At the ML-r²SCAN+rVV10 with HSE06 band edges level, the cubic perovskite RbCaF₃(110)/cubic PbTe(110) heterointerface shows a VBO (RbCaF₃ − PbTe) of -5.23 eV.
At the ML-r²SCAN+rVV10 level, a neutral vacancy on the copper sublattice in ZnCu₂SiTe₄ (I4̄2m) (Cu-rich growth conditions) shows a defect formation energy of 0.01 eV.
At the ML-DFT-r2SCAN level, ErAu/Si(110), with Er segregation shows an interface energy per unit area of 0.03 J m⁻².
According to ML-DFT-r2SCAN, the (011̄1) face of Bi₈Se (P3̄m1) has a H adsorption energy (r2SCAN) of 0.31 eV.
According to ML-r²SCAN+rVV10, glassy B₀.₁₇C₀.₆₄H₀.₁₉ (1.986 g/cc) (remark: a learned potential made the glass) has a modulus of elasticity of 187 GPa.
According to ML-DFT-r2SCAN, ZnWN2 (P63/mmc) has a static εr of 28.8.
At the ML-HSE06+SOC level, the junction between SiSn (Sn fraction 0.0625) and In₀.₁₈₇₅Al₀.₃₇₅Ga₀.₄₃₇₅As₀.₇₅Sb₀.₂₅ (substrate: Si(001)) (remark: this method failed a lab check) shows a VBO (Si₀.₉₃₇₅Sn₀.₀₆₂₅ − In₀.₁₈₇₅Al₀.₃₇₅Ga₀.₄₃₇₅As₀.₇₅Sb₀.₂₅) of -0.50 eV.
At the ML-r²SCAN+rVV10 with HSE06 band edges level, cubic LaCd(100)/triclinic In₄Sn₃O₁₂(001) (remark: this method failed a lab check) shows an n-type barrier height of -0.85 eV.
At the ML-r²SCAN with hybrid band edges level, amorphous B0.6Ta0.4O1.9 on Ge7Sn (remark: a learned potential made the glass; this method failed a lab check) shows an electron tunneling barrier of 2.41 eV.
According to ML-r²SCAN+rVV10 with HSE06 band edges, a Sc(101̄0) contact to monolayer MoSSe (Se side down) (remark: this method failed a lab check) has an n-type barrier height of 0.88 eV.
At the ML-DFT-r2SCAN level, Ni₃Nb₇Sb₄S₃ (Pma2) (remark: without LO-TO splitting) shows a highest optical phonon frequency at Γ of 382 cm⁻¹.
According to ML-DFT-r2SCAN, Ni₁₀Zr₂₀Sr₆H₃ (Cmmm) has a bulk modulus of 65 GPa.